Machine-learning estimates for materials that may not exist (not calculations):

compound  space group  theory  absorptive part of the interband relative permittivity at 3 eV
Mn2AlGe2  Cm  ML-DFT-r2SCAN  19.3
Y3MgIn2  P-3m1  ML-DFT-r2SCAN  13.2